Surrogate-model predictions

- hexagonal MoN(101̄1) covered by tetragonal CuAl₂(101): surrogate r2SCAN+rVV10 ideal work of separation 3 J m-2